ML estimates (not first-principles results).

According to ML-r²SCAN+rVV10, amorphous NbTiOx (Nb:Ti = 64:36) (remark: a learned potential made the glass) has a formation energy of -3.0 eV per atom.
According to ML-r²SCAN+rVV10, amorphous YPLaZrOx (Y:P:La:Zr = 46:28:19:7) (remark: a learned potential made the glass) has a formation energy of -3.5 eV per atom.